Estimated by a model fitted to DFT

At the ML-estimated HSE06 level, substitutional Zn on the Si sublattice beside substitutional Ca on the Si sublattice in α-quartz SiO2 (remark: shallow levels aren't counted) shows a transition level above valence band (+1/0) of 0.95 eV. According to ML-HSE06, Ca on Hf's site next to P on O's site in monoclinic HfO2 in P21/c has a binding energy when E_F lies at mid-gap of 0.47 eV.